Q: What does ML-r²SCAN+rVV10 give for Tb2TeS2 (P-3m1)?
A: The zero point energy is 29.5 meV/atom.

Q: What does ML-DFT-r2SCAN give for YAB (R32)?
A: The zero point energy is 110 meV/atom.

Q: What does ML-DFT-r2SCAN give for gallium β-alumina (Al$_{11}$GaO$_{17}$)?
A: The zero point energy is 90 meV/atom.

Q: What does ML-DFT-r2SCAN give for SrLa2O4 (Pnma)?
A: The zero point energy is 43.4 meV/atom.

Task: estimate the ML-DFT-r2SCAN result for SrZn2AsN (Cmcm).
Answer: zero point energy 36.6 meV/atom

Task: estimate the ML-DFT-r2SCAN result for Tm$_{4}$Ac$_{8}$Sb$_{2}$S$_{9}$ (P3m1).
Answer: zero point energy 25.9 meV/atom

Task: estimate the ML-r²SCAN+U+rVV10 result for ZnC$_{3}$F (P$\bar{4}$m2).
Answer: zero point energy 109 meV/atom

Q: What does ML-r²SCAN+rVV10 give for CuRbBr$_{3}$ (C2/m)?
A: The zero point energy is 18.5 meV/atom.

Task: estimate the ML-DFT-r2SCAN result for NbSe (P-6m2).
Answer: zero point energy 33.6 meV/atom

Task: estimate the ML-DFT-r2SCAN result for pentasodium aluminate (Pmmn).
Answer: zero point energy 57.4 meV/atom

Task: estimate the ML-r²SCAN+rVV10 result for AuAgRb$_{2}$Br$_{6}$ (I4/mmm).
Answer: zero point energy 16.0 meV/atom

Q: What does ML-DFT-r2SCAN give for NdNaGeO$_{4}$ (P2$_{1}$/m)?
A: The zero point energy is 61.7 meV/atom.

Task: estimate the ML-DFT-r2SCAN result for Sr2ZnO2Br (R-3m).
Answer: zero point energy 38.4 meV/atom

Q: What does ML-DFT-r2SCAN give for ordered Zr$_{0.5}$Ti$_{1.5}$Mn$_{3}$FeGe$_{2}$C$_{2}$ (P$\bar{1}$)?
A: The zero point energy is 52.4 meV/atom.

Q: What does ML-DFT-r2SCAN give for Be$_{3}$ZnRbF$_{9}$ (P$\bar{6}$c2)?
A: The zero point energy is 69.8 meV/atom.

Q: What does ML-DFT-r2SCAN give for Mg$_{2}$BaO$_{2}$ (I4$_{1}$/amd)?
A: The zero point energy is 50.4 meV/atom.

Task: estimate the ML-DFT-r2SCAN result for GaCuMn (Pm).
Answer: zero point energy 29.5 meV/atom

Q: What does ML-DFT-r2SCAN give for RbNbP$_{2}$O$_{8}$ (C2/c)?
A: The zero point energy is 88 meV/atom.

Q: What does ML-DFT-r2SCAN give for SnVSb (P4/nmm)?
A: The zero point energy is 28.1 meV/atom.

Task: estimate the ML-DFT-r2SCAN result for CaNaAs (Fdd2).
Answer: zero point energy 27.8 meV/atom

Q: What does ML-DFT-r2SCAN give for WScN$_{3}$ (Pm)?
A: The zero point energy is 77 meV/atom.

Task: estimate the ML-DFT-r2SCAN result for SnMnCu$_{2}$Te$_{4}$ (I$\bar{4}$2m).
Answer: zero point energy 22.4 meV/atom

Task: estimate the ML-r²SCAN+U result for Sr4NiO5 (I-4m2).
Answer: zero point energy 45.2 meV/atom

Q: What does ML-DFT-r2SCAN give for DySc2O4I (P4/mmm)?
A: The zero point energy is 58.0 meV/atom.